README: all listed values are machine-learned estimates of what the stated method would give and should not be cited as calculations or measurements. Some random noise has been added.

System: the interface between Rh(111) and LiTaO3(10-10) (lithium niobate structure) containing H impurities at 2.1e14 cm⁻² (remark: this method failed a lab check: a work of adhesion's change between two substrates); functional: surrogate r2SCAN+rVV10; relaxed work of separation: 1.3 J/m².
Estimated pairwise binding energy for the nearest-neighbour configuration of an extra C atom between lattice sites and a single N atom replacing O in ZrSiO4 (remark: all defects neutral) (surrogate HSE06): about 2.8 eV.
Here the neutral-pair binding energy (positive when the pair is more stable than its separate neutral parts) for the first-neighbour pair formed by a single Mg atom replacing Sr and As on the O sublattice in tetragonal SrTiO3 is given by surrogate HSE06 as about 1.9 eV.
Within the surrogate HSE06 approximation, the neutral-pair binding energy (positive when the pair is more stable than its separate neutral parts) for a defect pair in Al2O3 (C2/m) with the V_Al defect next to Li substituting for Al takes the value 2.1 eV.
We report the surrogate HSE06 neutral-pair binding energy for the nearest-neighbour pair of the Zr_i defect and Ga on the Ge sublattice in SiGe (F-43m) as about 1.6 eV.
According to surrogate HSE06, the sequential binding energy (energy with which the preformed neutral cluster holds one further neutral interstitial) for Ta at an interstitial site bound to a vacancy whose nearest neighbours include three S in Si (Fd-3m) equals about 2.3 eV.
Estimated neutral complex binding energy for the first-neighbour pair formed by Te on the O sublattice and the Li interstitial in Ga2O3 (C2/m) (surrogate HSE06): -0.9 eV.
With surrogate HSE06, the association energy (energy released on pairing, with all species neutral) for the nearest-neighbour pair of a single O vacancy and Ca on the Zn sublattice in wurtzite ZnO is 0.0 eV.
